Throughout this document, values are a machine-learned model's estimates of what the named functional would produce, not calculations or measurements. Some random noise has been added.

The segregation energy per atom (most stable interface position minus a position inside the semiconductor) for an interface between Zr2Si and Ge(111) containing a single S atom replacing Ge (remark: an idealized interface), according to surrogate r2SCAN, is about -3.4 eV.
The surrogate r2SCAN relaxed separation energy per unit area for β-silicon nitride-type Si3N4(0001) coated with Ni(111), with an amount of P equivalent to 2/3 ML at the boundary (remark: not checked against measurements) is 1.3 J/m².
For the pair stabilization energy (energy saved by combining two neutral defects into a neutral complex) of a single Nb atom replacing Si and an interstitial Mn atom on neighbouring sites in SiC (F-43m), surrogate HSE06 yields 0.89 eV.
With the surrogate r2SCAN+rVV10 functional, the relaxed separation energy per unit area for a film of Au(001) on CaMoO4(001) (scheelite structure) with S at a dose of 9.2e14 cm^-2 at the interface (remark: this method failed a lab check: a work of adhesion's change between two substrates) works out to 0.3 J/m2.
Modelling one Zn atom in place of a host Si atom at the junction of Ta3Sn and Si(110) (remark: an idealized interface) with surrogate r2SCAN, one finds that the bulk-to-interface segregation energy is -2.12 eV.
Applied to Sb on a host lattice site at the interface of Si(111) with an overlayer of Er5Si3 (remark: an idealized interface), surrogate r2SCAN gives the segregation energy (minimum dopant energy over interface sites minus its energy within the semiconductor) as about -1.8 eV.
Entry for substitutional Bi on the O site adjacent to a single Ba atom replacing Ti in TiO2 (P42/mnm): surrogate HSE06 binding energy (separated minus paired, all defects neutral) = 4.5 eV.
For P at a site normally held by Si at the NiAs2 (relaxed from COD 9012572)/Si(001) interface (remark: an idealized interface), the surrogate r2SCAN dopant segregation energy (best interface site relative to the semiconductor interior, negative if the interface is preferred) is about -0.6 eV.
Using surrogate HSE06, we find that the capture energy (drop in energy on adding one neutral interstitial to the neutral cluster) for the defect in silicon made by adding Mn at an interstitial site to the vacancy-dopant cluster B2V is 3.8 eV.
Going by surrogate HSE06, the binding energy (energy released when two neutral defects form a neutral pair) for P at a site normally held by O and one Zr atom in an interstitial position on neighbouring sites in La2O3 should be 3.7 eV.
